InMo₄Se₈ (#216)
functional: ML-HSE06
predicted smallest direct band-gap energy E_g,dir: 1.06 eV

CsMgInO₃ (#63)
functional: ML-HSE06
predicted smallest direct band-gap energy E_g,dir: 3.76 eV

AlH17C24O7 (Cc)
functional: ML-HSE06
predicted smallest direct band-gap energy E_g,dir: 3.47 eV

Ba₃Sr₄PtCl₁₈ (#156)
functional: ML-HSE06
predicted smallest direct band-gap energy E_g,dir: 3.11 eV

MgNiMnO₄ (#15)
functional: ML-GW (G0W0 from r2SCAN)
predicted smallest direct band-gap energy E_g,dir: 2.51 eV

C₁₂H₃₄Cl₆O₁₄Tb₂ (#146)
functional: ML-r2SCAN+rVV10
remark: 4f levels left out
predicted smallest direct band-gap energy E_g,dir: 5.78 eV

SiAgS₄ (#125)
functional: ML-HSE06
predicted smallest direct band-gap energy E_g,dir: 1.31 eV

BaC2 (C2/c)
functional: ML-SCAN
predicted smallest direct band-gap energy E_g,dir: 2.65 eV

Li₆Y(BO₃)₃ (#14)
functional: ML-HSE06
predicted smallest direct band-gap energy E_g,dir: 6.77 eV

NaAu2F7 (C2/c)
functional: ML-r2SCAN
predicted smallest direct band-gap energy E_g,dir: 2.53 eV

LiZn2BO4 (Pc)
functional: ML-r2SCAN
predicted smallest direct band-gap energy E_g,dir: 3.68 eV

LiAl₄Se₇ (#31)
functional: ML-HSE06
predicted smallest direct band-gap energy E_g,dir: 1.27 eV

PbCoSeS (P3m1)
functional: ML-HSE06
predicted smallest direct band-gap energy E_g,dir: 1.38 eV

Ba₃PCl₃ (#221)
functional: ML-r2SCAN+rVV10
predicted smallest direct band-gap energy E_g,dir: 1.18 eV

BaMg5P4 (P-3m1)
functional: ML-HSE06
predicted smallest direct band-gap energy E_g,dir: 2.24 eV

ordered K₀.₈₇₅Na₀.₁₂₅TlTeSe (#164)
functional: ML-r2SCANh
predicted smallest direct band-gap energy E_g,dir: 1.08 eV

Cs₂Rb₂SnO₄ (#2)
functional: ML-HSE06
predicted smallest direct band-gap energy E_g,dir: 3.79 eV

CaCrHfO₆ (#1)
functional: ML-r2SCAN
predicted smallest direct band-gap energy E_g,dir: 1.91 eV

Tl2CdCl4 (Pbam)
functional: ML-r2SCAN+rVV10
predicted smallest direct band-gap energy E_g,dir: 3.23 eV

Na₃PuO₄ (#65)
functional: ML-HSE06
predicted smallest direct band-gap energy E_g,dir: 3.29 eV

Au₃AlS₆ (#146)
functional: ML-HSE06
predicted smallest direct band-gap energy E_g,dir: 1.40 eV

SrSc₂SiN₄ (#63)
functional: ML-r2SCAN
predicted smallest direct band-gap energy E_g,dir: 1.58 eV

Bi₂SbBr₆F₃ (#63)
functional: ML-r2SCAN+rVV10
predicted smallest direct band-gap energy E_g,dir: 2.67 eV

ZnP₄ (#92)
functional: ML-r2SCAN
predicted smallest direct band-gap energy E_g,dir: 1.16 eV